Estimated by a model fitted to DFT

Compound & Space group & System & Functional & Result \\
\hline
monoclinic ordered Hf0.5Zr0.5O2 & Pc & nearest-neighbor Ti_Hf–Se_O pair, modeled as an ordered alloy & ML-estimated DFT-HSE06 & Eb (positive if bound) for Se_O⁴⁺ + Ti_Hf⁰ -> (Se_O–Ti_Hf)⁴⁺ 1.39 eV \\
α-alumina & R-3c & nearest-neighbor Ni_i–V_Al pair & ML-DFT-HSE06 & Eb (positive if bound) for V_Al⁰ + Ni_i²⁺ -> (V_Al–Ni_i)²⁺ 3.61 eV \\
baddeleyite-type hafnium oxide & - & nearest-neighbor Li_i–Ag_Hf pair & ML-estimated DFT-HSE06 & Eb (positive if bound) for neutral defects 5.46 eV \\
cubic diamond (carbon) & - & nearest-neighbor O_i–S_C pair & ML-predicted DFT-HSE06 & Eb (positive if bound) for S_C⁰ + O_i⁰ -> (S_C–O_i)⁰ 4.39 eV \\
zinc-blende ZnSe & F-43m & Ge on Zn's site next to N on Se's site & ML-predicted DFT-HSE06 & Eb (positive if bound) for Ge_Zn⁰ + N_Se⁻ -> (Ge_Zn–N_Se)⁻ 0.5 eV \\
B4 zinc oxide & - & nearest-neighbor Mg_Zn–Ga_Zn pair & ML-predicted DFT-HSE06 & Eb (positive if bound) for Fermi energy at mid-gap -0.02 eV \\
InGaZnO4 & P2/m & As on O's site next to a vacancy of O, an ordered alloy & surrogate DFT-HSE06 & Eb (positive if bound) for As_O³⁺ + V_O²⁺ -> (As_O–V_O)⁵⁺ -0.83 eV \\
wurtzite gallium nitride & - & nearest-neighbor O_N–Cl_N pair & ML-predicted DFT-HSE06 & Eb (positive if bound) for Cl_N⁰ + O_N⁺ -> (Cl_N–O_N)⁺ 0.27 eV \\
CuAu-I ordered In0.5Ga0.5As & P-4m2 & nearest-neighbor Sn_In–As_Ga pair, modeled as an ordered alloy & ML-DFT-HSE06 & Eb (positive if bound) for As_Ga⁺ + Sn_In⁺ -> (As_Ga–Sn_In)²⁺ -0.24 eV \\
4H-SiC & P63mc & Sc on Si's site next to interstitial Ni & ML-predicted DFT-HSE06 & Eb (positive if bound) for Sc_Si⁰ + Ni_i⁺ -> (Sc_Si–Ni_i)⁺ 1.31 eV \\
cassiterite (tin dioxide) & - & nearest-neighbor Ta_Sn–Si_Sn pair & ML-estimated DFT-HSE06 & Eb (positive if bound) for Si_Sn⁰ + Ta_Sn⁺ -> (Si_Sn–Ta_Sn)⁺ 0.21 eV \\
BN & F-43m & P on B's site next to Si on B's site & surrogate DFT-HSE06 & Eb (positive if bound) for P_B⁰ + Si_B⁺ -> (P_B–Si_B)⁺ 0.41 eV \\
diamond cubic silicon & Fd-3m & nearest-neighbor Mn_i–Fe_i pair & ML-DFT-HSE06 & Eb (positive if bound) for Fermi energy at the valence band edge -0.17 eV \\
rutile titanium dioxide & - & nearest-neighbor S_O–N_O pair & estimated DFT-HSE06 & Eb (positive if bound) for neutral defects 0.21 eV \\
wurtzite AlN & P63mc & Ge on Al's site next to Na on Al's site & ML-DFT-HSE06 & Eb (positive if bound) for neutral defects 4.83 eV \\
beta-silicon nitride & - & nearest-neighbor C_i–Y_Si pair & estimated DFT-HSE06 & Eb (positive if bound) for Y_Si⁻ + C_i²⁻ -> (Y_Si–C_i)³⁻ -0.43 eV \\